Machine-learning estimates:

compound	space group	system	method	result
SmTe	Fm-3m, no. 225	(110) surface plane	ML-r2SCAN	surface energy σ 0.61 J/m2
bcc Cr	-	isolated Pt solute atom	ML-r2SCAN	solution enthalpy referenced to the pure solute element -0.20 eV